Estimates, from a fitted model

ML-estimated linear thermal expansivity [10⁻⁶/K]:
Mg3.49Y0.0085Zn0.0015Sb2: 23.2
MnCdO3: 8.9
Ba2CoO3: 13.6
Lu2CuO4: 11.7
NaSm(WO4)2: 10.6
K4SiSnO5: 22.2
GdSc3B4S12: 9.4
MnScSi2: 12.5
YHSe: 12.6
CoBiSO6: 9.8
Hf3GeO8: 5.9
SiZn2: 13.6
CuZrF7: 20.8
Eu4Au2S9: 12.3
Gd2Se2S7 (space group P4_2/ncm, No. 138): 14.4
Cd0.72Mg0.28 (space group P6_3/mmc, No. 194): 26.8